These calculated values have been blurred a little, so none is exact

baddeleyite-type HfO2, H–N defect pair (H_{i}–N_{i}) by approximate HSE06 hybrid DFT (remark: H_i–N_i can rearrange into a lower defect) → (3+/4+) defect level above the top of the valence band 0.79 eV